Predictions of a model fitted to DFT for real and hypothetical materials.

When the (010) surface of RaCoP2O7 (P-1) is calculated with ML-r2SCAN+U, the estimated surface electronic gap is 3.65 eV.
We ran ML-r2SCAN+U on a (110)-oriented CoSc4O7 surface (Cmcm) and found that its estimated surface electronic gap is 2.85 eV.
When a (10-11)-oriented BaAgP surface (P63/mmc) is calculated with ML-r²SCAN, the estimated surface electronic gap is 0.38 eV.
When a (010)-oriented InGa2P3 surface (Cc) is calculated with ML-r²SCAN, the estimated surface electronic gap is 1.39 eV.
When a (011)-oriented Sc2O3 surface (Fddd) is calculated with ML-r²SCAN, the estimated surface electronic gap is 3.94 eV.
We ran ML-r²SCAN on a (101)-oriented Sr4BiNTe surface (I4mm) and found that its estimated surface electronic gap is 0.75 eV.
When the (010) surface of Mg2SiO4 (Pbca) is calculated with ML-r²SCAN, the estimated surface electronic gap is 3.91 eV.
We ran ML-r²SCAN on a (10-14)-oriented KFe2HF10 surface (R-3m) and found that its estimated surface electronic gap is 2.53 eV.
We ran ML-r²SCAN on a (100)-oriented LuTaO4 surface (P21/c) and found that its estimated surface electronic gap is 3.67 eV.
When a (01-1)-oriented SrMn2Cl2F4 surface (P-1) is calculated with ML-r2SCAN+U, the estimated surface electronic gap is 3.88 eV.
When a (0001)-oriented Sr3Lu4O9 surface (R32) is calculated with ML-r²SCAN, the estimated surface electronic gap is 1.41 eV.
When a (110)-oriented CaGd2O4 surface (Pc) is calculated with ML-r²SCAN, the estimated surface electronic gap is 3.00 eV.
When the (010) surface of IrSiSe (P21/c) is calculated with ML-r²SCAN, the estimated surface electronic gap is 0.46 eV.
When a (100)-oriented Li2UO4 surface (Pbam) is calculated with ML-r²SCAN, the estimated surface electronic gap is 1.99 eV.
When a (110)-oriented Lu15RuW8O48 surface (P2) is calculated with ML-r²SCAN, the estimated surface electronic gap is 0.53 eV.
We ran ML-r2SCAN+U on a (010)-oriented SrMnP2O7 surface (P-1) and found that its estimated surface electronic gap is 4.18 eV.
When a (010)-oriented Li3Mg4Zr2Fe3S14 surface (P-1) is calculated with ML-r²SCAN, the estimated surface electronic gap is 0.70 eV.
When the (112) surface of KIn6As5Te2 (P-4m2) is calculated with ML-r²SCAN, the estimated surface electronic gap is 0.17 eV.
When a (210)-oriented Ca3Hf2CoMo2O14 surface (C2) is calculated with ML-r2SCAN+U, the estimated surface electronic gap is 1.77 eV.
When the (10-17) surface of Sr2NBr (R-3m) is calculated with ML-r²SCAN, the estimated surface electronic gap is 1.87 eV.
When a (100)-oriented HfMgIn surface (F-43m) is calculated with ML-r²SCAN, the estimated surface electronic gap is 0.28 eV.
When the (10-14) surface of Ca2NI (R-3m) is calculated with ML-r2SCAN+rVV10, the estimated surface electronic gap is 2.42 eV.
When the (-111) surface plane of MgIn7V7O28(SO4) (P1) is calculated with ML-r²SCAN, the estimated surface electronic gap is 2.62 eV.
When a (31-1)-oriented Sr2Sn3O8 surface (C2/m) is calculated with ML-r²SCAN, the estimated surface electronic gap is 2.63 eV.
When a (106)-oriented Sc2Ti2O7 surface (Amm2) is calculated with ML-r²SCAN, the estimated surface electronic gap is 3.19 eV.
We ran ML-r²SCAN on the (001) surface of Ca5(AsO4)3F (P-1) and found that its estimated surface electronic gap is 4.41 eV.
We ran ML-r2SCAN+rVV10 on a (10-1)-oriented KCeSiSe4 surface (P21) and found that its estimated surface electronic gap is 0.86 eV.
When a (001)-oriented Sb2Si2O7 surface (C2/m) is calculated with ML-r²SCAN, the estimated surface electronic gap is 2.69 eV.
When a (101)-oriented MgZn2Se3 surface (Cc) is calculated with ML-r²SCAN, the estimated surface electronic gap is 2.32 eV.
When the (001) surface of Li2La2Ge3O10 (I4/mmm) is calculated with ML-r²SCAN, the estimated surface electronic gap is 3.49 eV.
We ran ML-r²SCAN on the (110) surface of CsK2BaF5 (P4/mbm) and found that its estimated surface electronic gap is 5.85 eV.
We ran ML-r²SCAN on a (11-20)-oriented Be2PoSe surface (P63mc) and found that its estimated surface electronic gap is 1.79 eV.